Task: estimate the ML-r2SCAN meta-GGA result for the Cr3Ag–a-HfO2 interface, interfacial oxygen 7 nm⁻² (remark: a learned potential made the glass; this method failed a lab check).
Answer: effective metal work function 4.63 eV